Machine-learning estimates, not calculations

Q: What does ML-HSE06 give for substitutional C on the O site in the first coordination shell of an extra Cr atom between lattice sites in o-HfO2 (space group Pca21) (remark: shallow levels aren't counted)?
A: The ε(-1/-2) referenced to the valence band edge is 4.44 eV.

Task: estimate the ML-predicted HSE06 result for a complex of an O atom occupying a C site and a Pt atom occupying a Si site in 4H-SiC.
Answer: binding energy of the complex formed via O_C(0) + Pt_Si(-1) → O_C–Pt_Si(-1) 3.18 eV